# A fitted model's guesses for materials that may not exist (not first-principles results)

Crystal, Symmetry, System, Method, Result
Y2RhBi, P2221, (101) surface, ML-r2SCAN meta-GGA, H₂O adsorption energy using the regularized-restored SCAN (r²SCAN) functional -1.0 eV
Sc13HfGe7S7, R3, (3-1-24) surface, ML-RPBE, O adsorption energy (RPBE) -1.1 eV
(321) Ba₅Sr₃USn₅O₂₁ surface, "I4̄3m, cubic", -, an ML model of the study of adsorption in HSE06+D4 (starting from r2SCAN+rVV10's structures), adsorption energy E_ads of CO calculated using HSE06 with the D4 dispersion correction -1.0 eV
(131) NbTaB₃ surface, "Cmcm, orthorhombic", -, ML-RPBE, RPBE E_ad(CH₃) 0.4 eV
(311̄) Ti₂Ni₃As₄ surface, "P2₁/m, monoclinic", -, an ML model of the study of adsorption in HSE06 (starting from r2SCAN's structures), hybrid-DFT (HSE06) adsorption energy for *O -0.5 eV
MnNb4Si6Pd, P63/mmc, (10-10) surface, ML-RPBE, S adsorption energy (RPBE) -1.8 eV
(010) LaRhPd₄ surface, "Cmmm, orthorhombic", -, ML-r2SCAN meta-GGA, r2SCAN-calculated hydrogen adsorption energy ΔE_H -0.7 eV
(111̄) CaMg₂Ga₂ surface, "C2/m, monoclinic", -, ML-r2SCAN meta-GGA, r2SCAN-calculated sulfur adsorption energy ΔE_S -2.4 eV